Task: estimate the ML-HSE06 result for GaCr(PO4)2 [P-3].
Answer: predicted VBM–CBM gap 4.93 eV

Task: estimate the ML-DD-RSH-CAM with spin-orbit coupling result for MgHgSi₂N₄ [#82].
Answer: predicted VBM–CBM gap 3.44 eV

Task: estimate the ML-DD-RSH-CAM with spin-orbit coupling result for Tl₂SrCr₂O₈ (thallium strontium chromium oxide) [#166].
Answer: predicted VBM–CBM gap 4.41 eV

Q: What does ML-HSE06 give for MnCr₃(PO₄)₆ [#1]?
A: The predicted VBM–CBM gap is 0.54 eV.

Task: estimate the ML-HSE06 result for CsLiThTe₃ (cesium lithium thorium telluride) [#63].
Answer: predicted VBM–CBM gap 2.31 eV

Q: What does ML-HSE06 give for Li2Zn3Cl8 [R-3m]?
A: The predicted VBM–CBM gap is 5.63 eV.

Task: estimate the ML-HSE06 result for Rb₃K(AlF₄)₄ [#115].
Answer: predicted VBM–CBM gap 9.48 eV

Q: What does ML-HSE06 give for KMg(CAu₃)₂ [#2]?
A: The predicted VBM–CBM gap is 0.00 eV.

Task: estimate the ML-HSE06 result for Cs₂CrO₄ (cesium chromium oxide) [#12].
Answer: predicted VBM–CBM gap 4.67 eV

Task: estimate the ML-HSE06 result for CaCo₃O₆ (calcium cobalt oxide) [#5].
Answer: predicted VBM–CBM gap 2.82 eV

Q: What does ML-HSE06 give for BaMn₃RuF₁₁ (barium manganese ruthenium fluoride) [#173]?
A: The predicted VBM–CBM gap is 2.44 eV.

Task: estimate the ML-HSE06 result for SmZn3SnSbO5 [Pmc21] (remark: 4f levels left out).
Answer: predicted VBM–CBM gap 1.54 eV

Task: estimate the ML-HSE06 result for Ba2Te3Ge2 [C2/m].
Answer: predicted VBM–CBM gap 1.09 eV

Q: What does ML-HSE06 give for NaY₄ScBe₄O₁₂ [#24]?
A: The predicted VBM–CBM gap is 5.80 eV.

Task: estimate the ML-HSE06 result for RbK3Au2As2 [Pm].
Answer: predicted VBM–CBM gap 1.53 eV

Task: estimate the ML-HSE06+D3 result for CuSnPS [R3m].
Answer: predicted VBM–CBM gap 0.52 eV